ML estimates for real and hypothetical materials (not simulated directly):

Calculations on Mg₉Al₄Sr₅ (P-3m1) with ML-r²SCAN yield an electrical resistivity times electron mean free path (ρ·λ) for transport along the best axis of 24.8 ×10⁻¹⁶ Ω m².
Calculations on MgPtSn₂ (P2₁/m) with ML-r²SCAN yield an electrical resistivity times electron mean free path (ρ·λ) for transport along the best axis of 14.1 ×10⁻¹⁶ Ω m².
With ML-r²SCAN+rVV10, we obtain for BiLaS2 (P2) an electrical resistivity times electron mean free path (ρ·λ) for transport along the best axis of 26.2 ×10⁻¹⁶ Ω m².
Calculations on Ba₅Fe₃Co₃Ge₅ (P-3m1) with ML-r²SCAN yield an electrical resistivity times electron mean free path (ρ·λ) for transport along the best axis of 31.3 ×10⁻¹⁶ Ω m².
With ML-r²SCAN, we obtain for Ca₂Y₂Mg₃SnRu₄ (I-4) an electrical resistivity times electron mean free path (ρ·λ) for transport along the best axis of 24.1 ×10⁻¹⁶ Ω m².
With ML-r²SCAN, we obtain for Ti₈C₃Au₃Cl (P-4m2) an electrical resistivity times electron mean free path (ρ·λ) for transport along the best axis of 16.0 ×10⁻¹⁶ Ω m².
With ML-r²SCAN, we obtain for Y7Cu4Pt2Rh4 (C2/m) an electrical resistivity times electron mean free path (ρ·λ) for transport along the best axis of 18.7 ×10⁻¹⁶ Ω m².
With ML-r²SCAN, we obtain for HfAg₂Zn₃ (P4/mmm) an electrical resistivity times electron mean free path (ρ·λ) for transport along the best axis of 10.3 ×10⁻¹⁶ Ω m².